Estimates from a network trained on simulations for materials that may not exist (not first-principles results).

- FeB4/AlSb (110) metal-semiconductor junction: ML-r2SCAN with HSE06 band edges (remark: this method failed a lab check) barrier height ΦBn 0.81 eV